Surrogate-model predictions

film of tetragonal TaO2(101) on tetragonal AgAlS2(103) by estimated r²SCAN+rVV10 (remark: this method failed a lab check: work of separation) → interfacial work of separation 1.33 J/m2
Im-3m W(110) on P6/mmm Li3N(10-10) by estimated r²SCAN+rVV10 (remark: this method failed a lab check: work of separation) → interfacial work of separation 1.95 J/m2
Bi(0001)/SiO2(001) (α-cristobalite type) interface by estimated r²SCAN+rVV10 (remark: this method failed a lab check: a work of adhesion's change between two substrates) → interfacial work of separation 0.6 J/m2
film of tetragonal Pt3Ge(112) on tetragonal SnO(001) by estimated r²SCAN+rVV10 (remark: this method failed a lab check: work of separation) → interfacial work of separation 1.77 J/m2
film of orthorhombic Ag2O3(010) on rhombohedral CdCN2(01-12) by estimated r²SCAN+rVV10 → interfacial work of separation 1.82 J/m2
film of cubic ZnS(100) on orthorhombic MgGeN2(010) by estimated r²SCAN+rVV10 → interfacial work of separation 1.7 J/m2
film of orthorhombic LaAsTe(001) on rhombohedral RbTmO2(10-11) by estimated r²SCAN+rVV10 → interfacial work of separation 0.59 J/m2
film of tetragonal HfSiS(001) on rhombohedral GeTe(11-20) by estimated r²SCAN+rVV10 (remark: this method failed a lab check: work of separation) → interfacial work of separation 0.37 J/m2
film of tetragonal Ti5Si4(101) on monoclinic HgCdO2(11-1) by estimated r²SCAN+rVV10 (remark: this method failed a lab check: work of separation) → interfacial work of separation 3.76 J/m2
film of trigonal Co2AlSi2(01-11) on orthorhombic Ru5Si3(110) by estimated r²SCAN+rVV10 → interfacial work of separation 4.55 J/m2
film of cubic HoTe(100) on tetragonal KInTe2(110) by estimated r²SCAN+rVV10 (remark: this method failed a lab check: work of separation) → interfacial work of separation 0.58 J/m2
P-3m1 La2O2S(0001) on Pnma Ca2SiO4(100) by estimated r²SCAN+rVV10 → interfacial work of separation 0.81 J/m2
film of tetragonal TaAs(001) on orthorhombic SrNbO3(010) by estimated r²SCAN+rVV10 → interfacial work of separation 1.15 J/m2
P63/mmc Mo2GaC(0001) on R-3m KLuS2(0001) by estimated r²SCAN+rVV10 (remark: this method failed a lab check: work of separation) → interfacial work of separation 0.38 J/m2
film of tetragonal MoB(001) on trigonal CaCd2Sb2(10-11) by estimated r²SCAN+rVV10 (remark: this method failed a lab check: work of separation) → interfacial work of separation 1.31 J/m2
I4/m Ti5Te4(110) on Pbcn FeAl3Si2(100) by estimated r²SCAN+rVV10 → interfacial work of separation 0.87 J/m2
film of tetragonal ZrO2(100) on orthorhombic SnWO4(010) by estimated r²SCAN+rVV10 → interfacial work of separation 1.02 J/m2
film of cubic LuRh2(100) on orthorhombic Zr3AlN(021) by estimated r²SCAN+rVV10 → interfacial work of separation 4.49 J/m2
film of cubic Rh(100) on hexagonal WC(10-11) by estimated r²SCAN+rVV10 → interfacial work of separation 5.39 J/m2
film of trigonal PtSe2(0001) on orthorhombic Ag2SO4(001) by estimated r²SCAN+rVV10 (remark: this method failed a lab check: work of separation) → interfacial work of separation 0.42 J/m2
film of cubic SrPd2(100) on cubic Cu3TaSe4(110) by estimated r²SCAN+rVV10 (remark: this method failed a lab check: work of separation) → interfacial work of separation 1.71 J/m2
film of cubic Al(110) on cubic NdMg2(110) by estimated r²SCAN+rVV10 → interfacial work of separation 2.07 J/m2
R-3m CuRhO2(01-12) on P212121 BaGeO3(001) by estimated r²SCAN+rVV10 → interfacial work of separation 1.37 J/m2
film of rhombohedral NiS(11-20) on tetragonal CuAlSe2(110) by estimated r²SCAN+rVV10 (remark: this method failed a lab check: work of separation) → interfacial work of separation 1 J/m2